ZrTi$_{3}$Sb$_{2}$As$_{2}$ (#156) / ML-r2SCAN / mass density 6.5 g cm⁻³
Al$_{2}$Si$_{3}$As$_{15}$ (#166) / ML-r2SCAN+rVV10 / mass density 4.5 g cm⁻³